These calculated values have been blurred a little, so none is exact

| Crystal | Symmetry | System | Theory | Remark | Result |
|---|---|---|---|---|---|
| LiTaO3 | R3c | Ru_i with charge +4, rhombohedral, unpaired electrons: 2 | approximate HSE06 | In r2SCAN the search met a form with two or more host atoms on other elements' sites, 1.9 eV under the path's top | long-range migration barrier (in all three dimensions) 3.56 eV |
| θ-Al2O3 | - | nearest-neighbor pair of nitrogen on the oxygen site and hafnium replacing an aluminum atom | approximate HSE06 | the host may rearrange around Hf_Al–N_O(+3) | charge transition level (+3/+2) below the conduction band minimum 5.67 eV |
| monoclinic HfO2 | - | magnesium substituting for hafnium beside barium on the hafnium site | approximate HSE06 | the host may rearrange around Ba_Hf–Mg_Hf(-2) | E(-2/-4) − E_VBM 2.98 eV |
| Si2N2O | Cmc21 | 1NN complex of a single N vacancy with a vacancy left by a missing Si atom | approximate HSE06 | v_N–v_Si(-2) can rearrange into a lower defect; v_N–v_Si(-3) can rearrange into a lower defect; v_N–v_Si(-3) may not be converged; v_N–v_Si can rearrange into a lower defect | -2/-3 ionization level above the VBM 3.76 eV |